Estimated by a model fitted to DFT

Calculations on Pb(111) on V2C(110) (ζ-Fe2N structure) with ML-predicted r2SCAN+rVV10 (remark: this method has passed no lab check, and failed one on pairs that react) yield an ideal work of separation of 2.24 J/m^2.
With ML-predicted r2SCAN+rVV10, we obtain for rhombohedral Ti2O3 (01-12) on hexagonal ScB2 (11-20) an ideal work of separation of 2.26 J/m^2.
With ML-predicted r2SCAN+rVV10, we obtain for tetragonal Nb4N5 (001) on cubic Mo3Al2C (100) an ideal work of separation of 3.6 J/m^2.
Calculations on hexagonal MnSb (10-10) on cubic ThSe (100) with ML-predicted r2SCAN+rVV10 yield an ideal work of separation of 1.4 J/m^2.
With ML-predicted r2SCAN+rVV10, we obtain for tetragonal Cu2ZnGeSe4 (001) on cubic SrTiO3 (100) an ideal work of separation of 0.89 J/m^2.
With ML-predicted r2SCAN+rVV10, we obtain for Fm-3m PbTe(111) on Pn-3m SiC2N4(111) an ideal work of separation of 0.72 J/m^2.
Calculations on the Ce (001)–LiTaO3 (11−20) (lithium niobate structure) interface with ML-predicted r2SCAN+rVV10 (remark: this method failed a lab check: a work of adhesion's change between two substrates) yield an ideal work of separation of 1.98 J/m^2.
With ML-predicted r2SCAN+rVV10, we obtain for tetragonal TaMoN (001) on cubic PrB6 (111) an ideal work of separation of 1.48 J/m^2.
Calculations on tetragonal MoSi2 (001) on cubic LiI (100) with ML-predicted r2SCAN+rVV10 (remark: this method failed a lab check: work of separation) yield an ideal work of separation of 0.33 J/m^2.
With ML-predicted r2SCAN+rVV10, we obtain for orthorhombic Mo2C (111) on monoclinic Y2GeO5 (110) (remark: this method failed a lab check: work of separation) an ideal work of separation of 2.14 J/m^2.
Calculations on cubic PrHg (100) on monoclinic Gd3BiO3 (100) with ML-predicted r2SCAN+rVV10 (remark: this method failed a lab check: work of separation) yield an ideal work of separation of 2.08 J/m^2.
Calculations on tetragonal Pa (101) on cubic CdS (110) with ML-predicted r2SCAN+rVV10 (remark: this method failed a lab check: work of separation) yield an ideal work of separation of 2.37 J/m^2.
Calculations on hexagonal Tl (0001) on cubic Tl2PtCl6 (111) with ML-predicted r2SCAN+rVV10 (remark: this method failed a lab check: work of separation) yield an ideal work of separation of 0.57 J/m^2.
With ML-predicted r2SCAN+rVV10, we obtain for hexagonal Hf5Ge3 (10-10) on hexagonal Ti2InN (0001) an ideal work of separation of 4.3 J/m^2.
Calculations on tetragonal TiAl3 (112) on cubic Ir2P (110) with ML-predicted r2SCAN+rVV10 yield an ideal work of separation of 4.01 J/m^2.
With ML-predicted r2SCAN+rVV10, we obtain for Cmmm Ta5B6(010) on R-3m NaInSe2(11-20) (remark: this method failed a lab check: work of separation) an ideal work of separation of 1.49 J/m^2.
Calculations on Fm-3m Ag(110) on Cmc21 K2S3(100) with ML-predicted r2SCAN+rVV10 (remark: this method failed a lab check: work of separation) yield an ideal work of separation of 0.69 J/m^2.
Calculations on cubic Ac (111) on hexagonal BeO (10-10) with ML-predicted r2SCAN+rVV10 (remark: this method failed a lab check: work of separation) yield an ideal work of separation of 0.87 J/m^2.
With ML-predicted r2SCAN+rVV10, we obtain for orthorhombic YGe3 (010) on cubic ZnS (110) (remark: this method failed a lab check: work of separation) an ideal work of separation of 1.33 J/m^2.
Calculations on hexagonal K3Sb (0001) on tetragonal BaTe2 (101) with ML-predicted r2SCAN+rVV10 yield an ideal work of separation of 0.75 J/m^2.
With ML-predicted r2SCAN+rVV10, we obtain for cubic ThGe (100) on trigonal SrZn2As2 (0001) (remark: this method failed a lab check: work of separation) an ideal work of separation of 1.23 J/m^2.
With ML-predicted r2SCAN+rVV10, we obtain for C2/c BiVO4(010) on P42/nmc ZrO2(001) an ideal work of separation of 2.12 J/m^2.
Calculations on tetragonal MoO2 (100) on orthorhombic As2O5 (101) with ML-predicted r2SCAN+rVV10 (remark: this method failed a lab check: work of separation) yield an ideal work of separation of 1.09 J/m^2.
Calculations on orthorhombic RuSb2 (010) on tetragonal Dy2O2Te (101) with ML-predicted r2SCAN+rVV10 yield an ideal work of separation of 0.6 J/m^2.
Calculations on cubic NdCd (100) on orthorhombic La3TaO7 (001) with ML-predicted r2SCAN+rVV10 (remark: this method failed a lab check: work of separation) yield an ideal work of separation of 1.66 J/m^2.
Calculations on orthorhombic Ta5B6 (010) on hexagonal TiB2 (10-11) with ML-predicted r2SCAN+rVV10 yield an ideal work of separation of 4.64 J/m^2.
Calculations on P-3m1 SrMg2As2(0001) on Cmcm BaZnOS(010) with ML-predicted r2SCAN+rVV10 yield an ideal work of separation of 0.54 J/m^2.
With ML-predicted r2SCAN+rVV10, we obtain for orthorhombic CrB (010) on rhombohedral Sb (01-15) an ideal work of separation of 2.56 J/m^2.
With ML-predicted r2SCAN+rVV10, we obtain for trigonal HfTe2 (0001) on cubic Pd3Sn (100) an ideal work of separation of 1.48 J/m^2.
Calculations on TaN (11-20) (P-62m) on hexagonal Ti (10-10) with ML-predicted r2SCAN+rVV10 yield an ideal work of separation of 5.4 J/m^2.
With ML-predicted r2SCAN+rVV10, we obtain for hexagonal CaIn2P2 (0001) on hexagonal CuI (10-10) an ideal work of separation of 0.81 J/m^2.
With ML-predicted r2SCAN+rVV10, we obtain for P-6m2 NbN(10-10) on F-43m GaSb(111)A (remark: this method failed a lab check: work of separation) an ideal work of separation of 0.78 J/m^2.